Learned estimates of DFT results

[ML-HSE06 with spin-orbit coupling where it matters, over all directions] Ag2BaSe6SrY2 in P2_1, no. 4: average electron effective mass = 0.6 m_0
[ML-r²SCAN+rVV10] amorphous Fe53B47 oxynitride with 52% N (remark: a learned potential made the glass): Young's modulus = 102 GPa